Predictions of a model fitted to DFT for possibly hypothetical materials (not calculations)

According to ML-r2SCAN and HSE06, Ba6TiRu3W3O23 [R3m, #160] has a static dielectric constant κ of 34.8.

According to ML-r2SCAN meta-GGA, the La–Pt antisite pair in LaPt5 [P6/mmm, #191] (charge: 0) has an energy cost of swapping two nearby atoms of 5.07 eV.